A fitted model's guesses (not first-principles results)

Task: estimate the ML-r2SCAN result for La2IrAl intermetallic in Amm2.
Answer: formation energy -0.64 eV/atom

Task: estimate the ML-r2SCAN with hybrid band edges result for the Si0.8La0.2O1.16N0.5/MoS2 monolayer interface (remark: a learned potential made the glass; this method failed a lab check).
Answer: electron barrier 2.68 eV

Q: What does ML-r2SCAN give for RaSrAl4O8 (radium strontium aluminum oxide) in Imm2 (evaluated at temperature T = 300 K)?
A: The isotopically pure lattice thermal conductivity is 3.9 W/(m K).

Task: estimate the ML-r2SCAN result for C14H10Li2O6 in P21/c.
Answer: shear modulus 8.9 GPa

Task: estimate the ML-HSE06 + spin-orbit coupling result for the GaAs1−xPx (x = 0.0625)–Zn0.8125Mg0.1875S0.375Te0.625 heterointerface on a (001) InP substrate (remark: this method failed a lab check).
Answer: electron barrier from the first layer into the second 0.67 eV

Q: What does ML-r2SCAN+U+rVV10 give for Mo3PdO8 (molybdenum palladium oxide) in R-3m (evaluated at temperature T = 300 K)?
A: The isotopically pure lattice thermal conductivity is 22.7 W/(m K).

Task: estimate the ML-r2SCAN+rVV10 result for monolayer SnO on NiSi2(110).
Answer: unrelaxed work of separation 0.92 J/m²

Task: estimate the ML-HSE06 result for O vacancy in LiNbO2 in P63/mmc (remark: further charges may be stable).
Answer: transition level above valence band (0/-1) 1.76 eV

Q: What does ML-r2SCAN give for a neutral missing Sc atom (VSc) in Sc2AuSi3 (scandium gold silicide) in P6/mmm (at the Sc-rich extreme)?
A: The formation energy is 2.84 eV.

Task: estimate the ML-HSE06 + spin-orbit coupling result for AlAs0.625Sb0.375/Al0.875Ga0.125As on In0.125Al0.8125Ga0.0625As0.5Sb0.5(001) (remark: this method failed a lab check).
Answer: electron barrier from the first layer into the second -0.17 eV

Task: estimate the ML-r2SCAN+U result for the (100) surface of Ni2SiO4 in Pnma (from the bulk band edges).
Answer: ionization potential 5.69 eV

Task: estimate the ML-r2SCAN result for amorphous S-In-Te (15 at.% In and 10 at.% Te, balance S) (remark: a learned potential made the glass).
Answer: static dielectric constant 12.4

Task: estimate the ML-r2SCAN+rVV10 with HSE06 band edges result for P63/m LaBr3(10-10) on P3121 Se(10-10).
Answer: valence offset (film less substrate) -2.11 eV

Task: estimate the ML-HSE06 result for Pt on the Hf site (PtHf) in HfZr3O8 (hafnium zirconium oxide) in I-42m (remark: further charges may be stable).
Answer: transition level above valence band (+1/0) 1.35 eV

Task: estimate the ML-r2SCAN+rVV10 result for the (21-31) surface of MgPd3B (magnesium palladium boride) in R-3c.
Answer: surface energy 1.67 J/m2

Q: What does ML-r2SCAN give for Ca2GaPN4 in I-4?
A: The hole mass is 1.32 m_e.

Task: estimate the ML-HSE06 result for Rh5GaIn4 intermetallic in P4/mmm.
Answer: estimated band gap 0.00 eV

Q: What does ML-r2SCAN give for La9Mg2B2IrRuN10 in R3m?
A: The shear modulus is 57 GPa.

Q: What does ML-r2SCAN+rVV10 give for amorphous barium bismuth oxide (Ba0.79Bi0.21O1.105) (remark: a learned potential made the glass)?
A: The formation energy is -2.44 eV/atom.

Q: What does ML-HSE06 give for Ir on the S site (IrS) in ZnGa2S4 (zinc thiogallate) in I-4 (remark: further charges may be stable)?
A: The transition level above valence band (0/-1) is 2.04 eV.

Q: What does ML-r2SCAN give for the (100) surface of Y2Ga3 intermetallic in Fdd2?
A: The work function is 3.55 eV.

Q: What does ML-r2SCAN+rVV10 with HSE06 band edges give for AgMg(110) bonded to LiTaO3(10−10) (lithium niobate structure)?
A: The electron barrier is 0.73 eV.

Task: estimate the ML-HSE06 result for the (001) surface of SBr2O6 in C2/c (from the bulk band edges).
Answer: ionization potential 8.55 eV

Task: estimate the ML-r2SCAN+rVV10 result for the ZnSnAs2(110) [I-42d]/CsS(011) [Immm] interface, fit 3 (remark: this method failed a lab check).
Answer: work of separation 0.39 J/m²

Q: What does ML-evGW0 give for Ti3UN6 (titanium uranium nitride) in Ia-3?
A: The estimated band gap is 1.32 eV.

Task: estimate the ML-r2SCAN result for ReYSe (rhenium yttrium selenide) in Pmn21.
Answer: bulk modulus 104 GPa

Task: estimate the ML-HSE06 result for C8H14FBrO in P21.
Answer: estimated band gap 6.14 eV

Q: What does ML-r2SCAN give for ZnGaAl4 intermetallic in P-31m?
A: The plasma frequency is 9.91 eV.

Q: What does ML-r2SCAN+rVV10 give for EuCo3B (europium cobalt boride) in Pm-3m?
A: The estimated band gap is 0.00 eV.

Task: estimate the ML-HSE06+D3 result for Cu2SnSiHI3 in P3m1.
Answer: estimated band gap 1.18 eV

Q: What does an ML model of the study of adsorption in HSE06 (starting from r2SCAN+rVV10's structures) give for the (100) surface of ScSb3O6 in Pmma?
A: The adsorption energy of CO by HSE06 is -0.09 eV.

Q: What does ML-HSE06 + spin-orbit coupling give for the Al0.5Ga0.5As0.9375P0.0625–GaAs1−xPx (x = 0.1875) heterointerface on a (001) In0.3125Ga0.6875As substrate (remark: this method failed a lab check)?
A: The electron barrier from the first layer into the second is -0.33 eV.